Values estimated by a neural network for possibly hypothetical materials (not calculations):

When ThTe₂Br₂ in bilayer form is calculated with ML-r2SCAN+rVV10 (remark: this method failed a lab check), the separation work is 0.229 J/m2.
We ran ML-DFT-r2SCAN on the (100) AuIr₄ surface in I4/m, No. 87 and found that its E_vac − E_F is 5.10 eV.
When the (102) YPtAl₅ surface in P4/mmm, No. 123 is calculated with ML-DFT-r2SCAN, the E_vac − E_F is 4.07 eV.
We ran ML-DFT-r2SCAN on melt-quenched amorphous Si-Mg-Al-La-O (cation ratio Si:Mg:Al:La = 61:22:12:5) (remark: a learned potential made the glass) and found that its estimated E_g (with band tails) is 4.35 eV.
We ran ML-DFT-r2SCAN on Zn₂TiTe₄ in I4̄, No. 82 and found that its r2SCAN-BTE orientationally averaged lattice thermal conductivity at room temperature in the isotopically pure limit is 3.5 W m⁻¹ K⁻¹.
When rhombohedral KErS₂(101̄4) on top of cubic CdTe(100) is calculated with ML-r2SCAN+rVV10 with HSE06 band edges (remark: 4f levels left out), the band offset VBM(KErS₂) − VBM(CdTe) is -1.29 eV.
We ran ML-DFT-r2SCAN on Sc₄CoAl₃ in P4/mmm, No. 123 and found that its plasma frequency ω_p is 3.20 eV.
We ran ML-DFT-r2SCAN on Tm on top of InP(100) and found that its interfacial energy per unit area (γ_int) is -3.43 J/m2.
When amorphous Sb12As11Se77 is calculated with an ML model of a learned potential, the mass density is 4.54 g/cm³.
We ran ML-r2SCAN+rVV10 on amorphous Ge13La87 (remark: a learned potential made the glass) and found that its mass density is 6.10 g/cm³.
We ran ML-r2SCAN with HSE06 band edges on Zr₃Ir on top of Si(110), with Er segregated at the interface (remark: this method failed a lab check; 4f levels left out) and found that its electron injection barrier is 0.31 eV.
We ran ML-r2SCAN+rVV10 with HSE06 band edges on I_Se in BaAg₂SnSeS₃ in P1, No. 1 (remark: further charges may be stable) and found that its ε(−/0) − E_v is 0.66 eV.
We ran ML-DFT-r2SCAN on Ca₅(PO₄)₃F in Pmmm, No. 47 and found that its average electron effective mass is 0.56 m_e.
When a vanadium-on-Al antisite defect in Sm₂AlVO₈ in I4̄m2, No. 119 is calculated with ML-DFT-HSE06 (remark: further charges may be stable; 4f levels left out), the ε(−/0) − E_v is 3.37 eV.
We ran ML-r2SCAN+U+rVV10 on RbW3I9 in P1 (remark: without LO-TO splitting) and found that its maximum zone-center phonon frequency (no LO-TO splitting) is 216 1/cm.
We ran ML-r2SCAN+rVV10 on amorphous Nb38Zr36Bi26 oxide (remark: a learned potential made the glass) and found that its mass density is 5.97 g/cm³.
We ran ML-DFT-r2SCAN on Bi3Co on amorphous HfO2 with 4.5 O/nm² between them (remark: a learned potential made the glass; this method failed a lab check) and found that its Φ_m,eff is 4.89 eV.
When MoB on AlGaN2(000-1) is calculated with ML-r2SCAN with HSE06 band edges (remark: this method failed a lab check), the electron injection barrier is 1.31 eV.
When Ba₆RhPt₂Ag in Pm3̄m, No. 221 is calculated with ML-DFT-r2SCAN, the K_0 is 28.8 GPa.
When Se on In's site in SrIn2Se4 in Fddd is calculated with ML-r2SCAN+rVV10 with HSE06 band edges (remark: further charges may be stable), the ε(−/0) − E_v is 1.22 eV.
We ran ML-DFT-r2SCAN on the F impurity in Ni at T = 450 K and found that its free energy of solute segregation to grain boundaries is -1.48 eV.
We ran ML-DFT-r2SCAN on the (010) surface of W7N in Amm2 and found that its E_vac − E_F is 4.81 eV.
We ran ML-DFT-r2SCAN on Pd₃GaAl₁₂ in I4/m, No. 87 and found that its plasma frequency ω_p is 5.03 eV.
We ran ML-PBEsol+U on LiTeO₄ in P2₁/c, No. 14 and found that its optical dielectric constant is 5.17.
We ran ML-DFT-r2SCAN on MgSc₃Ti₆ZnCo₆ in Imma, No. 74 and found that its estimated bandgap energy is 0.00 eV.
We ran ML-DFT-r2SCAN on a dilute Rh impurity in Mo and found that its impurity solution energy relative to its pure element is 0.60 eV.
We ran an ML model of a dielectric-dependent hybrid with spin–orbit coupling on the PbSnO₃–SrHf₀.₂₅Sn₀.₇₅O₃ heterointerface, pseudomorphic on LaInO₃(001) (remark: this method failed a lab check) and found that its band offset CBM(SrHf₀.₂₅Sn₀.₇₅O₃) − CBM(PbSnO₃) is 1.02 eV.
When the SiSn (Sn fraction 0.09375)–SiSn (Sn fraction 0.0625) heterointerface, pseudomorphic on Si₀.₂₅Ge₀.₇₅(110) is calculated with ML-HSE06 with spin–orbit coupling (remark: this method failed a lab check), the band offset CBM(Si₀.₉₃₇₅Sn₀.₀₆₂₅) − CBM(Si₀.₉₀₆₂₅Sn₀.₀₉₃₇₅) is -0.04 eV.
We ran ML-DFT-r2SCAN on NaHf₄Nb₆Sn₄C₈ in P2/m, No. 10 and found that its modulus of elasticity in shear is 68 GPa.
When ordered K₂Cr₂Si₀.₅Ge₀.₅S₆ in C2/c, No. 15 is calculated with ML-r2SCAN and HSE06, the static ε_r is 8.9.
When Va_S× in Th₃Ga₂S₂ in R3̄m, No. 166 (sulfur-rich environment) is calculated with ML-r2SCAN+rVV10, the ΔE_f is 4.95 eV.
When Y₂NiOsO₆ in P2₁/c, No. 14 is calculated with ML-DFT-HSE06, the optical dielectric constant is 5.08.